Crystal  Symmetry  Method  Remark  Result
film of Pb(111) on rock salt-structured HfN(110)  -  ML-r²SCAN+rVV10  this method failed a lab check  work of separation 1.91 J/m²
C18H6F18N2  #2  ML-r²SCAN+rVV10  -  average electron effective mass 5.1 m0